Surrogate-model predictions

With ML-estimated HSE06, we obtain for an Ag_{Ga}-F_{O} pair in β-Ga₂O₃ (remark: shallow levels aren't counted) a charge-state transition level (2+/1+) referenced to the VBM of 0.19 eV.
Calculations on diffusion of the S_{O}-V_{O} complex in corundum Al₂O₃ (R3̄c) (q = -2) with ML-predicted r2SCAN yield a migration barrier of 5.34 eV.
Calculations on a Cu_{Hf}-Sc_{Hf} pair in monoclinic HfO₂ with ML-estimated HSE06 yield a binding energy Eb for Fermi energy at mid-gap (> 0 is attractive) of -0.18 eV.
With ML-HSE06, we obtain for a Be_{Si}-P_{Si} pair in tetragonal ZrSiO₄ (I4₁/amd) a binding energy Eb for neutral defects (> 0 is attractive) of 5.05 eV.
With ML-estimated HSE06, we obtain for a Sr_{Al}-V_{N} pair in wurtzite AlN a binding energy Eb for (Sr_{Al}–V_{N})²⁻ formed from Sr_{Al}¹⁻ + V_{N}¹⁻ (> 0 is attractive) of 1.3 eV.
With ML-HSE06, we obtain for a Sr_{Zr}-V_{Zr} pair in monoclinic ordered Hf₀.₅Zr₀.₅O₂ (Pc) (an ordered alloy) (remark: shallow levels aren't counted) a charge-state transition level (0/2-) referenced to the VBM of 1.49 eV.
Calculations on an Al_{Ge}-Lu_{Ge} pair in quartz-type GeO₂ with estimated HSE06 yield a binding energy Eb for (Al_{Ge}–Lu_{Ge})¹⁺ formed from Al_{Ge}⁰ + Lu_{Ge}¹⁺ (> 0 is attractive) of 1.38 eV.
Calculations on Ni migration by the interstitial mechanism in In2O3 (Ia-3) (bixbyite, charge +1) with ML-predicted r2SCAN yield a migration barrier of 0.61 eV.
Calculations on Reᵢ diffusion in hexagonal BN (P6₃/mmc) (q = +3) with estimated HSE06 yield a migration barrier of 0.98 eV.
Calculations on Clᵢ diffusion in hexagonal La₂O₃ (P3̄m1) (q = +1) with estimated r2SCAN yield a migration barrier of 1.2 eV.
With ML-predicted HSE06, we obtain for an As_{C}-Clᵢ pair in diamond (C) a binding energy Eb for (As_{C}–Clᵢ)⁰ formed from As_{C}¹⁺ + Clᵢ¹⁻ (> 0 is attractive) of 1.73 eV.
With ML-HSE06, we obtain for an I_{F}-Cᵢ pair in cubic CaF₂ (Fm3̄m) a binding energy Eb for neutral defects (> 0 is attractive) of 0.84 eV.
Calculations on a P_{Si}-Sn_{Si} pair in orthorhombic Si₂N₂O (Cmc2₁) with ML-HSE06 (remark: shallow levels aren't counted) yield a charge-state transition level (1+/1-) referenced to the VBM of 4.1 eV.
With ML-estimated r2SCAN, we obtain for Asᵢ diffusion in bixbyite Sc₂O₃ (Ia3̄) (q = +3) a migration barrier of 1.97 eV.
With ML-estimated HSE06, we obtain for an As_{O}-Y_{Si} pair in alpha-quartz SiO₂ (remark: shallow levels aren't counted) a charge-state transition level (4+/3+) referenced to the VBM of 0.47 eV.
With ML-estimated HSE06, we obtain for the complex formed by substitutional N and vanadium in an interstitial position in diamond cubic Si (Fd3̄m) a binding energy Eb for (N_{Si}–vanadiumᵢ)¹⁺ formed from N_{Si}⁰ + vanadiumᵢ¹⁺ (> 0 is attractive) of 1.89 eV.
Calculations on Ti on Zn's site next to Zn on O's site in wurtzite ZnO (P63mc) with ML-HSE06 (remark: shallow levels aren't counted) yield a charge-state transition level (1+/0) referenced to the VBM of 2.44 eV.
With ML-predicted r2SCAN, we obtain for Bᵢ diffusion in bcc Nb (Im3̄m) a migration barrier of 0.91 eV.
Calculations on a C_{O}-Fᵢ pair in cubic Cu₂O (Pn3̄m) with ML-estimated HSE06 yield a binding energy Eb for neutral defects (> 0 is attractive) of 1.5 eV.
Calculations on Moᵢ diffusion in 3C-SiC (F4̄3m) (q = +4) with ML-estimated HSE06 yield a migration barrier of 2.92 eV.
With ML-predicted HSE06, we obtain for an Ag_{In}-S_{P} pair in cubic InP (F4̄3m) (remark: shallow levels aren't counted) a charge-state transition level (0/1-) referenced to the VBM of 0.27 eV.
Calculations on Cr on Si's site next to a vacancy of Ge in zinc-blende SiGe (F-43m) (an ordered alloy) with ML-predicted HSE06 yield a binding energy Eb for Fermi energy at the valence band edge (> 0 is attractive) of 1.26 eV.
With surrogate HSE06, we obtain for an Ag_{Ga}-Sr_{Ga} pair in ZB GaAs a binding energy Eb for (Ag_{Ga}–Sr_{Ga})²⁻ formed from Ag_{Ga}¹⁻ + Sr_{Ga}¹⁻ (> 0 is attractive) of -0.06 eV.
With estimated r2SCAN, we obtain for diffusion of the Co_{Si}-V_{Si} complex in C54 TiSi₂ (Fddd) a migration barrier of 1.24 eV.
With surrogate HSE06, we obtain for a Hf_{Ga}-Nᵢ pair in α-GaN (remark: shallow levels aren't counted) a charge-state transition level (1+/0) under the CBM of 1.5 eV.
Calculations on an As_{Ge}-Cu_{Ge} pair in diamond-cubic Ge with estimated HSE06 yield a binding energy Eb for (As_{Ge}–Cu_{Ge})²⁻ formed from As_{Ge}¹⁺ + Cu_{Ge}³⁻ (> 0 is attractive) of 1.12 eV.
With ML-predicted HSE06, we obtain for diffusion of the Hf_{Ga}-V_{Ga} complex in zinc-blende GaSb (F4̄3m) (q = +4) a migration barrier of 1.93 eV.
With ML-estimated HSE06, we obtain for a B_{Zr}-Hᵢ pair in m-ZrO₂ (remark: shallow levels aren't counted) a charge-state transition level (1+/0) referenced to the VBM of 0.72 eV.
With surrogate HSE06, we obtain for a Nb_{Si}-S_{N} pair in β-Si₃N₄ a binding energy Eb for (Nb_{Si}–S_{N})²⁻ formed from Nb_{Si}¹⁻ + S_{N}¹⁻ (> 0 is attractive) of 1.16 eV.
Calculations on a Zr_{Si}-Siᵢ pair in tetragonal HfSiO₄ (I4₁/amd) with surrogate HSE06 yield a binding energy Eb for (Zr_{Si}–Siᵢ)²⁻ formed from Zr_{Si}⁰ + Siᵢ²⁻ (> 0 is attractive) of 1.04 eV.
With ML-estimated HSE06, we obtain for a Ba_{La}-Mnᵢ pair in rhombohedral AlLaO₃ (R3̄c) a binding energy Eb for (Ba_{La}–Mnᵢ)²⁺ formed from Ba_{La}¹⁻ + Mnᵢ³⁺ (> 0 is attractive) of 0.76 eV.